A fitted model's guesses

We ran ML-r2SCAN with HSE06 band edges on N_O in monoclinic AlNbO₄ (aluminium niobate) (#13) (remark: further charges may be stable) and found that its ε(+1/0) − E_v is 1.71 eV.